Machine-learning estimates, not calculations

| compound | symmetry | case | method | remark | result |
|---|---|---|---|---|---|
| 4H-SiC | P6₃mc | (O_C + Cl_C) complex | surrogate HSE06 | shallow levels aren't counted | (2+/1+) thermodynamic transition level above the valence band edge 2.06 eV |
| monoclinic ZrO₂ | P2₁/c | (Si_Zr + Na_Zr) complex | ML-HSE06 | shallow levels aren't counted | (1-/3-) thermodynamic transition level above the valence band edge 1.83 eV |
| monoclinic HfO₂ | - | (Si_Hf + Br_O) complex | ML-estimated HSE06 | shallow levels aren't counted | (3+/1+) thermodynamic transition level above the valence band edge 0.87 eV |